Estimated by a model fitted to DFT

According to ML-estimated r²SCAN+rVV10, P63/mmc Ta2GaC(0001) on P63/mmc Pt2B(0001) has a work of separation W_sep of 5.33 J/m2.
At the ML-estimated r²SCAN+rVV10 level, P63/mmc CuS(0001) on P63/mcm Ti5Si3(0001) shows a work of separation W_sep of 4.05 J/m2.
According to ML-estimated r²SCAN+rVV10, cubic YIr2(110)/hexagonal Ti5Si3(10-11) has a work of separation W_sep of 4.91 J/m2.
At the ML-estimated r²SCAN+rVV10 level, Fm-3m Al(100) on I41/amd SrCu2O2(101) (remark: this method failed a lab check: work of separation) shows a work of separation W_sep of 1.37 J/m2.